Surrogate-model predictions

[surrogate r2SCAN+rVV10] film of Ta4N5(100) on Pt2Ge3(100): ideal work of separation = 2.3 J/m2
[surrogate r2SCAN+rVV10] film of InGaAs2(001) [zincblende (100)] on InAs(100): ideal work of separation = 2 J/m2